Machine-learning estimates, not calculations

When the first-neighbour pair formed by As on the C sublattice and the Si monovacancy in 3C-SiC is calculated with surrogate HSE06, the energy released by the reaction As_C(+1) + v_Si(0) → As_C–v_Si(+1) is 2.17 eV.
We ran estimated HSE06 on the C_Hf-Ca_Hf pair in monoclinic HfO2 (P21/c) and found that its fixed-charge binding energy (q = +1) is 1.52 eV.
We ran ML-HSE06 on In on the Ge sublattice as a nearest neighbour of C at an interstitial site in zinc-blende SiGe (F-43m) (an ordered alloy) and found that its binding energy (positive if they attract) (In_Ge(-1) + C_i(0) → In_Ge–C_i(-1)) is 0.44 eV.
We ran surrogate HSE06 on the Se_O-Y_Si pair in α-quartz SiO2 and found that its binding energy (positive if they attract) (between neutral defects) is 2.18 eV.
We ran estimated HSE06 on the Mo_Y-Cu_i complex in cubic Y2O3 (Ia-3) and found that its defect-pair binding energy for Mo_Y(-1) + Cu_i(-1) → Mo_Y–Cu_i(-2) is 0.98 eV.
When the nearest-neighbour configuration of Si on the Al sublattice and an interstitial Cu atom in corundum (Al2O3) is calculated with ML-estimated HSE06, the energy released by the reaction Si_Al(-1) + Cu_i(-1) → Si_Al–Cu_i(-2) is 2.17 eV.
We ran ML-predicted HSE06 on As substituting for Si paired with Hf in place of one Si atom in β-Si3N4 and found that its binding energy (positive if they attract) (between neutral defects) is 0.49 eV.
We ran ML-estimated HSE06 on interstitial Li paired with an extra, interstitial O atom in wurtzite GaN (P63mc) and found that its Fermi-level-dependent binding energy at the valence band's top is 0.17 eV.
We ran surrogate HSE06 on the S-on-O substitution paired with a single Sr atom replacing Zn at nearest-neighbour distance in B4 ZnO and found that its neutral binding energy is -0.29 eV.
When the first-neighbour pair formed by a single K interstitial and the H_i defect in quartz-type GeO2 is calculated with ML-estimated HSE06, the energy gain upon H_i(-1) + K_i(+1) → H_i–K_i(0) is 1.8 eV.
When the W-on-Al substitution next to one B atom in place of a host Al atom in wurtzite AlN (P63mc) is calculated with estimated HSE06, the binding energy (positive if they attract) (Fermi level at mid-gap) is 0.31 eV.
We ran ML-estimated HSE06 on the Mn_i-N_i pair in silicon and found that its binding energy of the +1 complex is 2.12 eV.
When iron substituting for tin paired with substitutional silicon on the oxygen sublattice in α-SnO (P4/nmm) is calculated with ML-estimated HSE06, the binding energy in the neutral charge state is 0.58 eV.
When the Zn_Sn-C_i complex in tetragonal rutile SnO2 is calculated with ML-predicted HSE06, the binding energy (positive if they attract) (Zn_Sn(-1) + C_i(+4) → Zn_Sn–C_i(+3)) is 3.67 eV.
When a single N atom replacing P directly beside one F atom in an interstitial position in zinc-blende InP is calculated with surrogate HSE06, the charge-neutral pair binding energy is 0.45 eV.
When Mo on the In site next to Ti at an In site in bixbyite In2O3 is calculated with estimated HSE06, the binding energy (attraction positive) for Mo_In(+1) + Ti_In(+1) → Mo_In–Ti_In(+2) is -0.29 eV.
When gallium replacing a tungsten atom next to molybdenum substituting for tungsten in bulk 2H-WS2 is calculated with ML-HSE06, the binding energy (positive if they attract) (Ga_W(-3) + Mo_W(0) → Ga_W–Mo_W(-3)) is -0.22 eV.
We ran ML-HSE06 on Mn on Ga's site next to Ni on Ga's site in β-Ga2O3 (C2/m) and found that its stabilization energy of the pair in Mn_Ga(+1) + Ni_Ga(-1) → Mn_Ga–Ni_Ga(0) is 0.48 eV.
When the 1NN complex of K substituting for B with the Sc_B substitutional defect in BN (F-43m) is calculated with surrogate HSE06, the binding energy of the pair in charge state -2 is 0.36 eV.
When one S atom in place of a host O atom and substitutional Sc on the Mg site on neighbouring sites in MgO (Fm-3m) is calculated with ML-estimated HSE06, the binding energy of the complex formed via S_O(+2) + Sc_Mg(+1) → S_O–Sc_Mg(+3) is -0.88 eV.
When Ta on the Hf sublattice adjacent to one Si atom in place of a host Zr atom in HfZrO4 (Pc) (an ordered alloy) is calculated with ML-predicted HSE06, the pair binding energy at total charge -4 is -0.07 eV.
When a nearest-neighbor pair of a vacant Ga site and Zr in place of one Zn atom in crystalline InGaZnO4, with Ga and Zn ordered in rows is calculated with ML-HSE06, the binding energy (positive if they attract) (Fermi level at mid-gap) is 1.94 eV.
We ran estimated HSE06 on a nearest-neighbor pair of S substituting for O and a Ca_Zr substitution in monoclinic ZrO2 and found that its binding energy (positive if they attract) (Ca_Zr(0) + S_O(+6) → Ca_Zr–S_O(+6)) is 1.68 eV.
We ran estimated HSE06 on interstitial H paired with an extra, interstitial Ni atom in germanium and found that its binding energy associated with H_i(+1) + Ni_i(0) → H_i–Ni_i(+1) is 0.31 eV.